Machine-learning estimates, not calculations

crystal & space group & system & functional & remark & result \\
\hline
alpha-GaN & - & calcium-for-gallium substitution paired with a tellurium-for-nitrogen substitution (Ca$_\text{Ga}$–Te$_\text{N}$) & surrogate DFT-HSE06 & shallow levels aren't counted & (+/0) level relative to the valence band maximum 0.93 eV \\
alpha-CaF$_2$ & - & nitrogen-for-fluorine substitution paired with an interstitial hydrogen atom (N$_\text{F}$–H$_\text{i}$) & ML-predicted DFT-HSE06 & shallow levels aren't counted & (0/−) level relative to the valence band maximum 3.92 eV \\
alpha-quartz SiO$_2$ & P3$_2$21 & niobium-for-silicon substitution paired with a zirconium-for-silicon substitution (Nb$_\text{Si}$–Zr$_\text{Si}$) & estimated DFT-HSE06 & shallow levels aren't counted & (+/0) level relative to the valence band maximum 4.46 eV \\
4H-SiC & P6$_3$mc & silver-for-carbon substitution paired with an aluminum-for-carbon substitution (Ag$_\text{C}$–Al$_\text{C}$) & ML-estimated DFT-HSE06 & shallow levels aren't counted & (0/−) level relative to the valence band maximum 1.68 eV \\
sapphire (Al$_2$O$_3$) & - & selenium-for-oxygen substitution paired with an oxygen vacancy (Se$_\text{O}$–V$_\text{O}$) & ML-predicted DFT-HSE06 & shallow levels aren't counted & (0/−) level relative to the valence band maximum 7.39 eV \\
2H-AlN & - & gallium-for-aluminum substitution paired with a manganese-for-aluminum substitution (Ga$_\text{Al}$–Mn$_\text{Al}$) & ML-DFT-HSE06 & shallow levels aren't counted & (0/−) level relative to the valence band maximum 2.35 eV \\
rocksalt MgO & - & chlorine-for-oxygen substitution paired with an oxygen vacancy (Cl$_\text{O}$–V$_\text{O}$) & estimated DFT-HSE06 & shallow levels aren't counted & (2+/+) level relative to the valence band maximum 3.37 eV \\
rutile TiO$_2$ & P4$_2$/mnm & fluorine-for-oxygen substitution paired with a germanium-for-titanium substitution (F$_\text{O}$–Ge$_\text{Ti}$) & surrogate DFT-HSE06 & shallow levels aren't counted & (+/0) level relative to the valence band maximum 3.08 eV \\
monoclinic HfO$_2$ & P2$_1$/c & tellurium-for-oxygen substitution paired with an interstitial vanadium atom & estimated DFT-HSE06 & shallow levels aren't counted & (2+/+) level relative to the valence band maximum 3.13 eV \\
2H-WS2 & P63/mmc & Ca on W's site next to Mg on W's site & estimated DFT-HSE06 & shallow levels aren't counted & (−/2−) level relative to the valence band maximum 0.84 eV \\
2H-WSe$_2$ & - & calcium-for-tungsten substitution paired with a titanium-for-tungsten substitution (Ca$_\text{W}$–Ti$_\text{W}$) & estimated DFT-HSE06 & shallow levels aren't counted & (2−/3−) level relative to the valence band maximum 1.34 eV \\
c-BN & - & germanium-for-boron substitution paired with a silicon-for-nitrogen substitution (Ge$_\text{B}$–Si$_\text{N}$) & estimated DFT-HSE06 & shallow levels aren't counted & (0/2−) level relative to the valence band maximum 5.77 eV \\
zincblende GaAs & - & iron-for-gallium substitution paired with a scandium-for-gallium substitution (Fe$_\text{Ga}$–Sc$_\text{Ga}$) & estimated DFT-HSE06 & shallow levels aren't counted & (0/−) level relative to the valence band maximum 0.5 eV \\
monoclinic ZrO$_2$ & - & silicon-for-zirconium substitution paired with an interstitial nitrogen atom (Si$_\text{Zr}$–N$_\text{i}$) & ML-predicted DFT-HSE06 & shallow levels aren't counted & (2−/3−) level relative to the valence band maximum 5.21 eV \\
zincblende ZnS & F$\bar{4}$3m & hafnium-for-zinc substitution paired with a zinc self-interstitial (Hf$_\text{Zn}$–Zn$_\text{i}$) & surrogate DFT-HSE06 & shallow levels aren't counted & (2+/+) level relative to the valence band maximum 2.41 eV \\
molybdenite (MoS$_2$) & P6$_3$/mmc & sodium-for-molybdenum substitution paired with a silicon-for-molybdenum substitution (Na$_\text{Mo}$–Si$_\text{Mo}$) & ML-estimated DFT-HSE06 & shallow levels aren't counted & (0/−) level relative to the valence band maximum 0.03 eV \\
beta-Si$_3$N$_4$ & - & strontium-for-silicon substitution paired with an interstitial carbon atom (Sr$_\text{Si}$–C$_\text{i}$) & ML-predicted DFT-HSE06 & shallow levels aren't counted & (0/−) level relative to the valence band maximum 2.43 eV \\
rhombohedral LaAlO$_3$ & - & phosphorus-for-lanthanum substitution paired with an interstitial hydrogen atom (P$_\text{La}$–H$_\text{i}$) & ML-estimated DFT-HSE06 & shallow levels aren't counted & (−/3−) level relative to the valence band maximum 4.4 eV \\
HfSiO$_4$ & I4$_1$/amd & beryllium-for-hafnium substitution paired with a lanthanum-for-hafnium substitution (Be$_\text{Hf}$–La$_\text{Hf}$) & ML-DFT-HSE06 & shallow levels aren't counted & (+/0) level relative to the valence band maximum 0.44 eV \\
Cu2O & Pn-3m & Ba on Cu's site next to Si on Cu's site & ML-estimated DFT-HSE06 & shallow levels aren't counted & (+/0) level relative to the valence band maximum 1.28 eV \\
diamond cubic Si & - & substitutional platinum paired with an interstitial vanadium atom & ML-predicted DFT-HSE06 & shallow levels aren't counted & (+/0) level relative to the valence band maximum 0.62 eV \\
antiferrodistortive SrTiO$_3$ & - & iron-for-titanium substitution paired with a titanium vacancy (Fe$_\text{Ti}$–V$_\text{Ti}$) & surrogate DFT-HSE06 & shallow levels aren't counted & (5−/6−) level relative to the valence band maximum 3.3 eV \\
Si2N2O & Cmc21 & Cd on Si's site next to a vacancy of Si & ML-estimated DFT-HSE06 & shallow levels aren't counted & (5−/6−) level relative to the valence band maximum 5.17 eV \\
wurtzite BeO & P63mc & interstitial Co next to interstitial Na & surrogate DFT-HSE06 & shallow levels aren't counted & (+/0) level relative to the valence band maximum 6.66 eV \\
HfZrO$_4$ & Pc & gallium-for-hafnium substitution paired with an interstitial lithium atom (Ga$_\text{Hf}$–Li$_\text{i}$), ordered mixed crystal & ML-estimated DFT-HSE06 & shallow levels aren't counted & (+/0) level relative to the valence band maximum 0.61 eV \\
CuAu-I ordered InGaAs$_2$ & - & molybdenum-for-indium substitution paired with a silicon-for-gallium substitution (Mo$_\text{In}$–Si$_\text{Ga}$), ordered mixed crystal & ML-estimated DFT-HSE06 & shallow levels aren't counted & (2+/+) level relative to the valence band maximum 0.31 eV \\
bixbyite In2O3 & Ia-3 & P on In's site next to Zn on In's site & ML-estimated DFT-HSE06 & shallow levels aren't counted & (2+/+) level relative to the valence band maximum 0.5 eV \\
hexagonal La2O3 & P-3m1 & C on O's site next to Sc on La's site & ML-predicted DFT-HSE06 & shallow levels aren't counted & (2+/0) level relative to the valence band maximum 3.21 eV \\
cubic Sc2O3 & Ia-3 & Ba on Sc's site next to Mg on Sc's site & ML-DFT-HSE06 & shallow levels aren't counted & (+/0) level relative to the valence band maximum 0.62 eV \\
beta-Ga2O3 & C2/m & Cl on O's site next to Si on O's site & ML-estimated DFT-HSE06 & shallow levels aren't counted & (5+/3+) level relative to the valence band maximum 1.91 eV \\
zincblende InP & F$\bar{4}$3m & titanium-for-indium substitution paired with a zinc-for-indium substitution (Ti$_\text{In}$–Zn$_\text{In}$) & ML-estimated DFT-HSE06 & shallow levels aren't counted & (0/−) level relative to the valence band maximum 1.32 eV \\
sphalerite ZnSe & - & aluminum-for-zinc substitution paired with a fluorine-for-selenium substitution (Al$_\text{Zn}$–F$_\text{Se}$) & ML-DFT-HSE06 & shallow levels aren't counted & (2+/0) level relative to the valence band maximum 1.75 eV \\